Machine-learning estimates, not calculations

Calculations on Cmcm TiSi2(010) on P-43m Cu3NbS4(100) with ML-r2SCAN+rVV10 (remark: this method failed a lab check: work of separation) yield a work of separation W_sep of 1.54 J/m².